ML estimates for materials that may not exist (not calculations).

I4/mmm K2HgO2(001) on Pnma Sb2Se3(100) / ML-r2SCAN+rVV10 with HSE06 band edges / barrier height for holes going from the film to the substrate 0.57 eV
ZrPtZn11 (C2/m, no. 12) / ML-r2SCAN / Drude plasma energy ħΩ_p 4.76 eV
a-Ge-Se-Te-Sb-Si (37 at.% Se, 9 at.% Te, 8 at.% Sb and 5 at.% Si, balance Ge) / ML-r2SCAN+D3 (remark: a learned potential made the glass) / E_form -0.07 eV per atom
MgY2O4 (P2), at 300 K / ML-r2SCAN / lattice thermal conductivity κ_pure of isotopically pure material 5.6 W m⁻¹ K⁻¹
R-3m BaNiF6(10-10) on Amm2 BaTiO3(010) / ML-r2SCAN+rVV10 with HSE06 band edges / barrier height for holes going from the film to the substrate -2.96 eV
Ag4Hf3S8 (P4332) / ML-r2SCAN and r2SCAN+rVV10 / low-frequency dielectric constant 15.9
Pd (111) bonded to MgO (001) / ML-r2SCAN+rVV10 (remark: this method failed a lab check) / separation work 1.03 J/m²
Cu3VSe4 (110) (P-43m)/LaAlO3 (110) (Pm-3m) interface / ML-r2SCAN+rVV10 with HSE06 band edges / barrier height for holes going from the film to the substrate 2.33 eV
Na3AlBi2 (Ibam, no. 72) / ML-r2SCAN+rVV10 / CBM effective mass 0.115 m_0
Ba3Mg2Au3Tl (Amm2, no. 38), neutral Ba monovacancy, Ba-rich conditions / ML-r2SCAN / formation energy E_f 2.05 eV
Na22Ge4S9 (P1, no. 1) / ML-r2SCAN / electronic contribution to the dielectric constant from r2SCAN 4.80
P63/mmc La(0001) on P63/mmc WSe2(0001) / ML-r2SCAN+rVV10 with HSE06 band edges (remark: this method failed a lab check) / Schottky barrier Φ_n 0.48 eV
CaAl2SiO6 (C2/c, no. 15) / ML-r2SCAN (remark: without LO-TO splitting) / highest phonon wavenumber at q = 0 (without LO–TO splitting) 1074 cm-1
LaScO3/LaLuO3, pseudomorphic on NdScO3(001) / an ML model of a dielectric-dependent hybrid + spin-orbit coupling (remark: this method failed a lab check) / barrier height for electrons going from the first layer to the second layer 0.76 eV
a-Se-Ge-Te-S (19 at.% Ge, 17 at.% Te and 17 at.% S, balance Se) / ML-r2SCAN+rVV10 (remark: a learned potential made the glass) / elastic modulus 14.5 GPa
Zr3Sc3Sb5 (P4/nmm, no. 129) / ML-r2SCAN / bulk modulus 89 GPa
Hf6CN (P-31c), (11-24) surface / ML-r2SCAN / surface energy per unit area 2.16 J/m²
TiZn2/AlP (001) / ML-r2SCAN / interfacial energy γ 0.61 J/m²
Lu2Ni2O5 (Pmn21, no. 31) / ML-r2SCAN, quasi-harmonic to first order / direction-averaged linear expansion coefficient α_L(300 K) computed with the r2SCAN functional 6.5 10⁻⁶/K
Fe2NiB8As16 (P-1, no. 2), neutral B monovacancy, B-rich conditions / ML-r2SCAN / formation energy E_f 1.87 eV
Cs2MgNb2O7 (I4/mmm), (001) surface / ML-r2SCAN+rVV10 / ionisation energy 3.25 eV
ScF3 (110) (Pm-3m)/Rb2CaH4 (001) (I4/mmm) interface / ML-r2SCAN+rVV10 with HSE06 band edges / barrier height for holes going from the film to the substrate -5.47 eV
SrPr2Sc2O7 (Cmc21, no. 36) / ML-r2SCAN+rVV10 / hole effective mass 3.3 m_0
Fe-Ta-Zr amorphous alloy (42 at.% Ta and 13 at.% Zr, balance Fe) / ML-r2SCAN (remark: a learned potential made the glass; the modulus is about 15% above a fully relaxed glass's) / elastic modulus 121 GPa
La2Y4Ga4Sn2Ir4Au (Cmcm, no. 63) / ML-r2SCAN / bulk modulus 100 GPa
ZnIn2S3Se (P1, no. 1) / ML-r2SCAN+rVV10 / estimated electronic band gap 1.78 eV
Gd2AlSbO7 (Imma, no. 74), (001) face / ML-r2SCAN / surface energy per unit area 1.57 J/m²
CaYO2Cl (C2/m) / ML-r2SCAN / bulk modulus 68 GPa
Al2SiSe (I-42d, no. 122) / ML-r2SCAN / CBM effective mass 0.42 m_0
NiAl (110) bonded to WO2 (111) / ML-r2SCAN+rVV10 (remark: this method failed a lab check) / separation work 1.67 J/m²
YV3O8 (C2/c) / ML-r2SCAN+U / CBM effective mass 4.6 m_0
Sc7Mn2Ga3Sn3 (R-3m, no. 166), (01-12) face / ML-r2SCAN+rVV10 / surface energy per unit area 1.42 J/m²